Formula & Space group & System & Theory & Remark & Result \\
\hline
Ba2SrBiO6 & P-31c & - & ML-r2SCAN & - & ΔE$_f$ -2.1 eV atom⁻¹ \\
intermetallic Ca$_2$Y$_3$Mg$_2$ & #65 & - & ML-r²SCAN, from the Fermi surface & - & average plasma frequency 2.4 eV \\
GaSb–Mg$_{0.8125}$Hg$_{0.1875}$Se heterointerface, strained to CdTe (001) & - & - & ML-HSE06 + SOC & this method failed a lab check & conduction band offset ΔE$_c$ (positive if lower in GaSb) 0.1 eV \\
PMo$_2$O$_6$(001) & #136 & - & ML-r2SCAN & - & specific surface energy 1.1 J m⁻² \\
Cs$_2$Ni$_5$Co$_2$O$_6$(AsO$_4$)$_2$ & #2 & - & ML-r²SCAN+U & - & ΔE$_f$ -1.4 eV atom⁻¹ \\
Mg$_3$Se$_2$Te & #9 & point defect Al$_\text{Mg}$ & ML-r²SCAN+rVV10 with HSE06 band edges & further charges may be stable & charge-state transition level (1+/0) referenced to the VBM 3.0 eV \\
1L-MoTe$_2$ on a Pt(110) electrode & - & - & ML-r²SCAN+rVV10 & - & unrelaxed work of adhesion 1.8 J m⁻² \\
Nd3AgSn3 & C2/m & (001) surface & ML-PBEsol & - & vacuum work function 3.9 eV \\
Ta$_3$Se$_4$ (tantalum selenide) & #176 & (10$\bar{1}$0) facet & an ML model of the study of adsorption in HSE06+D4 (starting from r²SCAN's structures) & - & OH adsorption energy (HSE06+D4) -2.5 eV \\
Hg0.0625Mg0.9375S0.375Se0.625/Hg0.0625Cd0.375Mg0.5625S0.875Te0.125 on MgSe0.875Te0.125(001) & - & - & ML-HSE06 + SOC & this method failed a lab check & conduction band offset ΔE$_c$ (positive if lower in Hg$_{0.0625}$Mg$_{0.9375}$S$_{0.375}$Se$_{0.625}$) -0.4 eV \\
C$_9$H$_{18}$N$_2$O$_3$V & #2 & - & ML-r²SCAN+rVV10 & - & m$_e$* 24 m_e \\
glassy germanium-arsenic-antimony-selenium (8 at.% Ge, 9 at.% As, 26 at.% Sb and 57 at.% Se) & - & - & an ML model of a learned potential & - & density 4.8 g/cm^3 \\